Estimates for ideal, clean interfaces

Task: estimate the ML-estimated r²SCAN+rVV10 result for the matlockite-structured BiOCl(001)/Al3Sc(111) interface (remark: this method failed a lab check: a work of adhesion's change between two substrates).
Answer: ideal work of separation 0.4 J/m2

Q: What does ML-estimated r²SCAN+rVV10 give for Tm(10-11) with a Nb4O5(100) overlayer?
A: The ideal work of separation is 3.7 J/m2.

Q: What does ML-estimated r²SCAN+rVV10 give for AlGaN2(100) [wurtzite (11-20)] with a Cd(10-10) overlayer (remark: this method failed a lab check: work of separation)?
A: The ideal work of separation is 1.1 J/m2.

Q: What does ML-estimated r²SCAN+rVV10 give for ZnGa2O4(100) with a KSmS2(10-14) overlayer?
A: The ideal work of separation is 1.3 J/m2.

Q: What does ML-estimated r²SCAN+rVV10 give for Ce(001) on ZnGa2O4(001) (spinel structure) (remark: this method failed a lab check: a work of adhesion's change between two substrates)?
A: The ideal work of separation is 2.2 J/m2.

Task: estimate the ML-estimated r²SCAN+rVV10 result for KI(110) with a Pt2Si3(0001) overlayer (remark: this method failed a lab check: work of separation).
Answer: ideal work of separation 0.5 J/m2

Q: What does ML-estimated r²SCAN+rVV10 give for Co2MnGa(111) with an Ag2F(10-10) overlayer?
A: The ideal work of separation is 2.4 J/m2.